Rough figures, taken from calculations and perturbed at random.

For reference, the approximate HSE06 hybrid DFT highest saddle-point energy for solute jumps for vacancy-assisted diffusion of substitutional gallium on yttrium sites in Y2O3 (Ia-3, bixbyite, charge state -3) is 1.76 eV.
In the case of vacancy-assisted diffusion of substitutional beryllium on gallium sites in GaAs (charge state -4) (remark: The guest and the vacancy have formal charges of one sign, so they may repel, and be kept together only by the definition), the highest saddle-point energy for solute jumps from approximate r2SCAN meta-GGA is about 2.97 eV.
Approximate HSE06 hybrid DFT puts the highest saddle-point energy for solute jumps for vacancy-assisted diffusion of substitutional silicon on aluminum sites in Al2O3 (C2/m, θ-phase, charge state -2) at 3.1 eV.
When vacancy-assisted diffusion of substitutional germanium on platinum sites in Pt is treated with approximate r2SCAN meta-GGA, the highest saddle-point energy for solute jumps is 0.1 eV.
Our approximate HSE06 hybrid DFT estimate of the highest saddle-point energy for solute jumps for vacancy-assisted diffusion of substitutional silicon on zinc sites in ZnSe (charge state 0) is 2.22 eV.
Within the approximate HSE06 hybrid DFT approximation, the highest saddle-point energy for solute jumps for vacancy-assisted diffusion of substitutional boron on gallium sites in GaN (charge state -3) takes the value about 1.9 eV.
The approximate r2SCAN meta-GGA value of the highest saddle-point energy for solute jumps for vacancy-assisted diffusion of substitutional ruthenium on nickel sites in Ni is 1.4 eV.
If you need the highest saddle-point energy for solute jumps for vacancy-assisted diffusion of substitutional nitrogen on oxygen sites in ZrO2 (P21/c, monoclinic, charge state -1), approximate HSE06 hybrid DFT gives 2.77 eV.
In the case of vacancy-assisted diffusion of substitutional nitrogen on oxygen sites in BeO (P63mc, wurtzite, charge state +1), the highest saddle-point energy for solute jumps from approximate HSE06 hybrid DFT is about 2.24 eV.
In the case of vacancy-assisted diffusion of substitutional iron on boron sites in BAs (F-43m, zinc-blende, charge state -3, unpaired electrons: 1) (remark: If the spin changes on the way, to 3 unpaired electrons, the barrier in r2SCAN could be as low as 2.51 eV; In HSE06 the form with 3 unpaired electrons is 0.38 eV lower, and its own barrier is 2.86 eV; In r2SCAN, in the smaller cell, this record's own spin lies at only 2.30 eV at the highest saddle of the path with 3 unpaired electrons), the highest saddle-point energy for solute jumps from approximate r2SCAN meta-GGA is 1.9 eV.
Density functional theory with approximate HSE06 hybrid DFT puts the highest saddle-point energy for solute jumps for Cl migration by the vacancy mechanism in CdTe (F-43m, zinc-blende, on Te's site, paired with a vacancy of Te, charge +3) (remark: The guest and the vacancy have formal charges of one sign, so they may repel, and be kept together only by the definition; The lowest form's or the saddle's largest moves, in the smaller cell and then in HSE06, add up to over 0.8 Å, so HSE06's value is less sure) at 0.53 eV.
System: vacancy-assisted diffusion of substitutional indium on calcium sites in CaF2 (Fm-3m, fluorite-type, charge state -1); functional: approximate r2SCAN meta-GGA; highest saddle-point energy for solute jumps: 2.48 eV.
With approximate r2SCAN meta-GGA, the highest saddle-point energy for solute jumps for vacancy-assisted diffusion of substitutional fluorine on oxygen sites in Y2O3 (Ia-3, bixbyite, charge state +3) (remark: The guest and the vacancy have formal charges of one sign, so they may repel, and be kept together only by the definition) is about 1.2 eV.
For vacancy-assisted diffusion of substitutional oxygen on nitrogen sites in ZrN (Fm-3m, rock-salt), the approximate r2SCAN meta-GGA highest saddle-point energy for solute jumps is 2.12 eV.
